Within ML-r²SCAN, BaTiMnO6 (space group #149) is found to have an ab-plane effective electron mass of 6.0 m0. Ag2TiTeS6 (space group #146) was studied in ML-r²SCAN, where its ab-plane effective electron mass equals 0.77 m0. KMgMnCl6 (space group P-31c) was studied in ML-r²SCAN+U+rVV10, where its ab-plane effective electron mass equals 8.0 m0. Within ML-r²SCAN+U, Sr2U2Al3Mo3O18 (space group P-31c) is found to have an ab-plane effective electron mass of 9.9 m0. AgBCl4 (space group #121) was studied in ML-r²SCAN, where its ab-plane effective electron mass equals 0.48 m0. Sc2Hf2O7 (space group P41212) was studied in ML-r²SCAN, where its ab-plane effective electron mass equals 2.9 m0. Tl2YInCl6 (space group #146) was studied in ML-r²SCAN+rVV10, where its ab-plane effective electron mass equals 1.20 m0. RbTaMoO6 (space group #143) was studied in ML-r²SCAN, where its ab-plane effective electron mass equals 4.6 m0. Cs4(SH)2O (space group I4/mmm) was studied in ML-r²SCAN+rVV10, where its ab-plane effective electron mass equals 0.47 m0. Within ML-r²SCAN+rVV10, Rb2KP (space group #194) is found to have an ab-plane effective electron mass of 0.200 m0. Within ML-r²SCAN, Hf2TiNi4Bi2Sb2 (space group I-42m) is found to have an ab-plane effective electron mass of 0.90 m0. Within ML-r²SCAN, Na2Li8O5 (space group I4/mmm) is found to have an ab-plane effective electron mass of 0.59 m0. Within ML-r²SCAN+U, Na2V3O8 (space group #100) is found to have an ab-plane effective electron mass of 11.7 m0. Within ML-r²SCAN+rVV10, RaCeP2 (space group #166) is found to have an ab-plane effective electron mass of 17.6 m0. Within ML-r²SCAN, Pb4Ga3BiO14 (space group #166) is found to have an ab-plane effective electron mass of 0.31 m0. Within ML-r²SCAN, CaRhF6 (space group #148) is found to have an ab-plane effective electron mass of 15.5 m0.